Estimated by a model fitted to DFT

formula	theory	remark	work of separation [J/m²]
F-43m CdTe(100) on I4/mmm Ca4Sb2O(001)	ML-r2SCAN+rVV10	-	0.7
Ti<sub>6</sub>Ge<sub>5</sub>(010) [Ibam]/Ir<sub>3</sub>Si(001) [I4/mcm] junction	ML-r2SCAN+rVV10	-	4.67
R-3m Sb2Te2Se(0001) on Pnma YScO3(110)	ML-r2SCAN+rVV10	-	0.35
Hf<sub>2</sub>Si(211) [I4/mcm]/Cr(111) [Im-3m] junction	ML-r2SCAN+rVV10	-	3.51
Rh(111) on Ti2N(110) (anti-rutile structure)	ML-r2SCAN+rVV10	this method has passed no lab check, and failed one on pairs that react	4.57
ThRh<sub>3</sub>(100) [Pm-3m]/CrO<sub>2</sub>(100) [P4<sub>2</sub>/mnm] junction	ML-r2SCAN+rVV10	-	2.54
PrB<sub>6</sub>(111) [Pm-3m]/BiNbO<sub>4</sub>(100) [Pnna] junction	ML-r2SCAN+rVV10	this method failed a lab check: work of separation	1.26
P4/mmm FePt(001) on I-43d Y2C3(100)	ML-r2SCAN+rVV10	-	2.69
Sb(0001) [R-3m]/ZrGe<sub>2</sub>(001) [Cmcm] junction	ML-r2SCAN+rVV10	-	0.74
Pm-3m MgAu(100) on Pm-3m LaSn3(100)	ML-r2SCAN+rVV10	-	2.11
SrF<sub>2</sub>(110) [Fm-3m]/ZnAl<sub>2</sub>Te<sub>4</sub>(100) [I-4] junction	ML-r2SCAN+rVV10	-	0.16
ThP(100) [Fm-3m]/Hf<sub>2</sub>Ge(211) [I4/mcm] junction	ML-r2SCAN+rVV10	-	2.04
Pd(111) [Fm-3m]/Ta<sub>2</sub>N(11-2-1) [P-31m] junction	ML-r2SCAN+rVV10	-	4.63
Pd<sub>7</sub>Se<sub>2</sub>(001) [P2<sub>1</sub>/c]/LaScO<sub>3</sub>(100) [Pnma] junction	ML-r2SCAN+rVV10	this method failed a lab check: work of separation	1.25
P63/mmc Nb2AlC(0001) on I41/a CaMoO4(101)	ML-r2SCAN+rVV10	this method failed a lab check: work of separation	1.99
TiSi(001) [Pnma]/Y<sub>3</sub>TaO<sub>7</sub>(110) [C222<sub>1</sub>] junction	ML-r2SCAN+rVV10	this method failed a lab check: work of separation	2.15
TiC(100) [Fm-3m]/YMg(100) [Pm-3m] junction	ML-r2SCAN+rVV10	-	2.26
Cmcm ZrSi(111) on P4/mbm Ta3B2(110)	ML-r2SCAN+rVV10	-	4.14
In(101) on a cubic perovskite-structured SrVO<sub>3</sub>(110) substrate	ML-r2SCAN+rVV10	this method has passed no lab check, and failed one on pairs that react	0.65
Ni<sub>3</sub>B(011) [Pnma]/Mg<sub>2</sub>NF(001) [I4<sub>1</sub>/amd] junction	ML-r2SCAN+rVV10	this method failed a lab check: work of separation	2.19
Ti<sub>3</sub>O(10-10) [P-31c]/PbBr<sub>2</sub>(001) [Pnma] junction	ML-r2SCAN+rVV10	this method failed a lab check: work of separation	1.55
TaNi<sub>3</sub>(100) [Pmmn]/AuSn<sub>4</sub>(001) [Ccce] junction	ML-r2SCAN+rVV10	-	2.58
Ti<sub>5</sub>Se<sub>4</sub>(110) [I4/m]/Ti(10-10) [P6<sub>3</sub>/mmc] junction	ML-r2SCAN+rVV10	-	2.31
BaAg<sub>5</sub>(0001) [P6/mmm]/MnO<sub>2</sub>(101) [P4<sub>2</sub>/mnm] junction	ML-r2SCAN+rVV10	this method failed a lab check: work of separation	2.01
BiPO<sub>4</sub>(10-10) [P3<sub>1</sub>21]/CaZn<sub>2</sub>As<sub>2</sub>(0001) [P-3m1] junction	ML-r2SCAN+rVV10	-	0.53
Ca<sub>3</sub>SiO(100) [Pnma]/Si<sub>3</sub>Ge(112) [P-4m2] [diamond structure (110)] junction	ML-r2SCAN+rVV10	-	1.76
Ti<sub>5</sub>Al<sub>2</sub>C<sub>3</sub>(0001) [R-3m]/YCuS<sub>2</sub>(100) [Pnma] junction	ML-r2SCAN+rVV10	this method failed a lab check: work of separation	2.08
RuO<sub>2</sub>(101) [P4<sub>2</sub>/mnm]/LaZn(111) [Pm-3m] junction	ML-r2SCAN+rVV10	-	5.36
CaF<sub>2</sub>(110) [Fm-3m]/BiI<sub>3</sub>(01-12) [R-3] junction	ML-r2SCAN+rVV10	-	0.31
YCo<sub>5</sub>(0001) [P6/mmm]/Ni<sub>2</sub>In<sub>3</sub>(01-11) [P-3m1] junction	ML-r2SCAN+rVV10	-	3.03
ZnTe(110) [F-43m]/NaN<sub>3</sub>(01-12) [R-3m] junction	ML-r2SCAN+rVV10	-	0.23
ZrIr<sub>3</sub>(111) [Pm-3m]/Ca(110) [Fm-3m] junction	ML-r2SCAN+rVV10	-	2.57